Estimates for ideal, clean interfaces

* Ho(101̄1) [P6₃/mmc] on top of YSi₂(112̄0) [P6/mmm]: estimated r2SCAN+rVV10 interface separation energy 2.49 J/m2
* LaMg₃(111) [Fm3̄m] on top of NbPd₃(001) [I4/mmm]: estimated r2SCAN+rVV10 interface separation energy 2.98 J/m2
* Ti₄O₅(100) [I4/m] on top of TaP(001) [I4₁md]: estimated r2SCAN+rVV10 interface separation energy 3.5 J/m2
* Tc(0001) [P6₃/mmc] on top of CdAs₂(100) [I4₁22]: estimated r2SCAN+rVV10 (remark: this method failed a lab check: work of separation) interface separation energy 2.33 J/m2
* NiO(100) [Fm3̄m] on top of C(100) [Fd3̄m]: estimated r2SCAN+rVV10 interface separation energy 1.76 J/m2
* Fe₂O₃(101̄1) [R3̄c] on top of CdAs₂O₆(101̄2) [P3̄1m]: estimated r2SCAN+rVV10 interface separation energy 0.85 J/m2
* V₂C(111) [Pbcn] on top of Pt(111) [Fm3̄m]: estimated r2SCAN+rVV10 interface separation energy 5.12 J/m2
* P6/mmm VB2(10-11) on Pm-3m TiIr3(110): estimated r2SCAN+rVV10 interface separation energy 4.51 J/m2
* TaB(010) [Cmcm] on top of NdZn(110) [Pm3̄m]: estimated r2SCAN+rVV10 interface separation energy 3.59 J/m2
* Ni₃N(0001) [P6₃22] on top of SrF₂(111) [Fm3̄m]: estimated r2SCAN+rVV10 (remark: this method failed a lab check: work of separation) interface separation energy 0.67 J/m2
* Nb₂Se₃(101̄) [P2₁/m] on top of SiB₃(010) [Imma]: estimated r2SCAN+rVV10 (remark: this method failed a lab check: work of separation) interface separation energy 0.94 J/m2
* Fm-3m YB12(110) on Ia-3 Y2O3(110): estimated r2SCAN+rVV10 (remark: this method failed a lab check: work of separation) interface separation energy 2.3 J/m2
* Ni(111) [Fm3̄m] on top of NbC(100) [Fm3̄m]: estimated r2SCAN+rVV10 interface separation energy 3.11 J/m2
* FeAs₂(101) [Pnnm] on top of SrHfO₃(010) [Pnma]: estimated r2SCAN+rVV10 interface separation energy 1.03 J/m2
* P63/mcm Y5Si3(0001) on Fm-3m Pd(111): estimated r2SCAN+rVV10 interface separation energy 3.73 J/m2
* V₂AlC(0001) [P6₃/mmc] on top of CeO₂(111) [Fm3̄m]: estimated r2SCAN+rVV10 (remark: this method failed a lab check: work of separation) interface separation energy 3.36 J/m2
* Au(111) [Fm3̄m] on top of Rb₂S₃(010) [Cmc2₁]: estimated r2SCAN+rVV10 (remark: this method failed a lab check: work of separation) interface separation energy 0.73 J/m2
* YTaO₄(001) [P2/c] on top of TaON(100) [P2₁/c]: estimated r2SCAN+rVV10 interface separation energy 2.65 J/m2
* NbRh₃(110) [Pm3̄m] on top of Sc₂C(011̄1) [P3̄m1]: estimated r2SCAN+rVV10 interface separation energy 3.85 J/m2
* film of Ba(110) on tugarinovite-structured MoO₂(010): estimated r2SCAN+rVV10 (remark: this method has passed no lab check, and failed one on pairs that react) work of interfacial separation per unit area 2.31 J/m2
* PbSe(110) [Fm3̄m] on top of Zn₂SnO₄(001) [Imma] [spinel (100)]: estimated r2SCAN+rVV10 interface separation energy 1.15 J/m2
* PbI₂(0001) [P6₃mc] on top of Li₃Sb(111) [Fm3̄m]: estimated r2SCAN+rVV10 interface separation energy 0.32 J/m2
* Os(0001) on Ta-ended TaN(0001) (tungsten carbide structure): estimated r2SCAN+rVV10 (remark: this method has passed no lab check, and failed one on pairs that react) work of interfacial separation per unit area 6.7 J/m2
* Hf(0001) on B-ended ReB2(0001) (rhenium diboride structure): estimated r2SCAN+rVV10 (remark: this method has passed no lab check, and failed one on pairs that react) work of interfacial separation per unit area 5.09 J/m2